Estimates for ideal, clean interfaces

Fm-3m NiSi2(111)/R-3m Bi(0001) by surrogate r²SCAN+rVV10 -> work per unit area to separate the interface into two free surfaces 0.62 J m-2
Pm-3m CuAu3(100)/I4/mmm ZrAl3(101) by surrogate r²SCAN+rVV10 -> work per unit area to separate the interface into two free surfaces 3.38 J m-2
Pnma Ni2Si(100)/Ima2 Ca2Al2O5(110) by surrogate r²SCAN+rVV10 (remark: this method failed a lab check: work of separation) -> work per unit area to separate the interface into two free surfaces 1.38 J m-2
P4/mmm TiAlN2(110) [rock salt (100)]/Pm-3m BaSnO3(110) by surrogate r²SCAN+rVV10 (remark: this method failed a lab check: work of separation) -> work per unit area to separate the interface into two free surfaces 2.56 J m-2
AgMg(110)/BaF2(111) by surrogate r²SCAN+rVV10 (remark: this method failed a lab check: a work of adhesion's change between two substrates) -> reversible work per unit area to separate the interface into two free surfaces 0.49 J m-2
P4/nmm CuMnAs(100)/P63/mmc Re(0001) by surrogate r²SCAN+rVV10 -> work per unit area to separate the interface into two free surfaces 3.67 J m-2
Pm-3m PdCu3(100)/I4/mcm Fe2B(001) by surrogate r²SCAN+rVV10 -> work per unit area to separate the interface into two free surfaces 4.51 J m-2
I41/amd Mo2N(100)/C2/c LaNbO4(010) by surrogate r²SCAN+rVV10 (remark: this method failed a lab check: work of separation) -> work per unit area to separate the interface into two free surfaces 1.05 J m-2